Machine-learning estimates, not calculations

[estimated HSE06] 4H-SiC, W(C) diffusing via V(C) in the -1 charge state: migration energy = 4.14 eV
[ML-HSE06] alpha-Al2O3, F interstitial and substitutional C on the O site on neighbouring sites: pair binding energy at total charge +3 = 3.85 eV
[ML-predicted HSE06] Si-I, Bi on Si's site next to O on Si's site: fixed-charge binding energy for Bi_Si(+1) + O_Si(-1) → Bi_Si–O_Si(0) = 1.81 eV
[ML-predicted HSE06] wurtzite GaN (P63mc), interstitial Be beside Ge substituting for Ga: binding energy with the Fermi level at the valence band's top = -1.04 eV